Estimates from a network trained on simulations (not first-principles results):

When La and Se on each other's sites in NaLa6CuSe10 (space group Cm) (charge: 0) is calculated with ML-r²SCAN+rVV10, the swap energy ΔE_swap for two nearby atoms is 6.39 eV. When LaAgGeTe₃ (space group #11) is calculated with ML-r²SCAN+rVV10, the estimated energy gap is 0.99 eV.